Machine-learning estimates, not calculations

## δ-NbN(100) on Li(111)
estimated r²SCAN+rVV10 results
work of separation: 1.8 J/m²